A fitted model's guesses for materials that may not exist:

Pr2Ni4P4IrPd6 in P4/mmm by ML-r2SCAN meta-GGA => bulk modulus 166 GPa
HfZnSi in P4/nmm by ML-r2SCAN meta-GGA => bulk modulus 133 GPa
P2S3 (diphosphorus trisulfide) in P21/c by ML-r2SCAN+rVV10 => bulk modulus 18 GPa
La12Ni6Ge in Im-3 by ML-r2SCAN meta-GGA => bulk modulus 41 GPa
V2Ga15Cu3O28 in F222 by ML-r2SCAN+U => bulk modulus 189 GPa
La2PtAg3 in Pmm2 by ML-r2SCAN meta-GGA => bulk modulus 71 GPa
LiPtMg2 in Fm-3m by ML-r2SCAN+rVV10 => bulk modulus 83 GPa
Y2SiAl3 in Fm-3m by ML-r2SCAN meta-GGA => bulk modulus 83 GPa